Provenance: each value below was estimated by a machine-learned model emulating the named method, and none was calculated or measured. Some random noise has been added.

The table lists the surrogate r²SCAN interface segregation energy (referenced to the dopant inside the semiconductor, negative if the best interface site attracts it) for Yb (fcc) on SiGe(001) with one molybdenum atom in an interstitial position at the interface (remark: an idealized interface) as -2.67 eV.
Here the interstitial-to-cluster binding energy for the complex formed when an interstitial iron atom joins a monovacancy with three P substituted in its first shell in diamond-cubic Ge (Fd-3m, #227) (remark: all defects neutral) is given by surrogate HSE06 as 4.0 eV.
Surrogate HSE06 puts the complex binding energy (neutral pair from neutral constituents, isolated defects minus complex) for the Cu-Pt pair (Cuᵢ–Pt(Ti)) in rutile TiO₂ (P4₂/mnm, tetragonal) at 2.4 eV.
In surrogate r2SCAN+rVV10, the relaxed separation work (lower of the values for leaving the impurity on the film or on the substrate) associated with the Cu(111)/IrO2(101) boundary decorated with aluminum at 8.2 atoms per nm² (remark: this method has passed no lab check, and failed one on pairs that react) is 1.73 J/m².
For the dopant segregation energy (best interface site relative to the semiconductor interior, negative if the interface is preferred) of cobalt at an interstitial site at an interface site in the Nb3Ga/Ge(110) stack (remark: an idealized interface), surrogate r²SCAN yields -2.2 eV.
Applied to tellurium on a host lattice site at the interface of Si(110) with an overlayer of Nb (remark: an idealized interface), surrogate r²SCAN gives the solute segregation energy (energy with the dopant at its preferred interface site less that with it in the semiconductor) as -1.64 eV.
Surrogate r²SCAN predicts the work of separation after relaxation for Ga(010) deposited over 6.3e14 atoms/cm² of fluorine on CoSi(001) (remark: not checked against measurements) to be 1.5 J/m².
Checked the surrogate HSE06 binding energy of the complex for neutral defects (positive if bound) for Cl(Ge)–Ta(Ge) in diamond-cubic Ge (Fd3̄m, no. 227) and got about 2.0 eV.
With the surrogate HSE06 functional, the binding energy Eb (isolated defects minus complex) for neutral pair from neutral constituents for a substitutional ruthenium impurity complexed with a zinc interstitial defect (Ru_Ge–Zn_i) in Ge works out to about 1.54 eV.
For Pt(111) on B-terminated TiB2(0001) with a sheet density of 9.0e14 zirconium atoms per cm² between them (remark: not checked against measurements), the work of separation (relaxed separated slabs minus the joined interface, per unit area, with the impurity on its preferred side) at the surrogate r²SCAN level of theory is 4.0 J/m².
Surrogate HSE06 predicts the Eb (> 0 is attractive) for neutral defects for a nickel interstitial defect paired with lithium on the germanium site in zinc-blende Si0.5Ge0.5 (ordered alloy) to be 3.78 eV.
The surrogate HSE06 functional places the pairing energy (neutral pair from neutral constituents, positive = bound) for the (H_O + Hf_In) complex in bixbyite diindium trioxide at about 0.4 eV.
Our surrogate r²SCAN estimate of the segregation energy (energy change on moving the dopant from inside the semiconductor to its most stable interface site) for an interstitial manganese atom at the plane of contact between Ta2B (relaxed from COD 1511330) and Si(111) (remark: an idealized interface) is -3.1 eV.
For Nb(110) deposited over phosphorus at 12.9 atoms per nm² on Si-terminated La2SiO5(010) (remark: not checked against measurements), the relaxed work of adhesion expected from surrogate r²SCAN is 0.14 J/m².
Result for Br on Ge's site next to S on Ge's site in diamond-cubic Ge (Fd-3m), surrogate HSE06 level, association energy (neutral defects, > 0 is attractive): about 2.40 eV.
We report the surrogate r²SCAN bulk-to-interface segregation energy for one beryllium atom in place of a host Si atom at the plane of contact between a-Al0.6Ti0.4O1.7 and Si(001) (remark: an idealized interface; a learned potential made the glass) as -0.6 eV.
Here the dopant segregation energy (best interface site relative to the semiconductor interior, negative if the interface is preferred) for the palladium interstitial sitting between the PdGa film and the Si(110) surface (remark: an idealized interface) is given by surrogate r²SCAN as about -1.57 eV.
